formula	space group	theory	remark	result
melt-quenched amorphous Hf0.51La0.29Sc0.2O0.91N0.56	-	ML-r2SCAN+rVV10	a learned potential made the glass	energy of formation ΔE_f -2.95 eV/atom
Bi2O2Se (bismuth oxyselenide)	P63/mmc	ML-r²SCAN	-	ε_∞ 10.6